Estimates for ideal, clean interfaces

surrogate r2SCAN+rVV10 gives cubic SrTl(100) deposited on cubic LuPd(110) a work of separation of 1.8 J/m².

surrogate r2SCAN+rVV10 gives trigonal Ti2O(01-11) deposited on cubic ZnSe(100) (remark: this method failed a lab check: work of separation) a work of separation of 1.7 J/m².

surrogate r2SCAN+rVV10 predicts that orthorhombic LaRh(010) deposited on monoclinic NbSb2(20-1) has a work of separation of 1.8 J/m².

surrogate r2SCAN+rVV10 predicts that Pm-3m LaPd3(100) on P42/mnm MgF2(100) (remark: this method failed a lab check: work of separation) has a work of separation of 0.6 J/m².

surrogate r2SCAN+rVV10 predicts that F-43m NiMnSb(111) on P6/mmm YSi2(10-11) has a work of separation of 2.5 J/m².

surrogate r2SCAN+rVV10 predicts that P63/mmc La(0001) on P21/c MoO2(010) has a work of separation of 3 J/m².

surrogate r2SCAN+rVV10 predicts that Cmce Ga(100) on R-3m RbTmS2(10-14) (remark: this method failed a lab check: work of separation) has a work of separation of 0.8 J/m².

surrogate r2SCAN+rVV10 gives cubic Ni(100) deposited on hexagonal SrP(10-10) (remark: this method failed a lab check: work of separation) a work of separation of 2.7 J/m².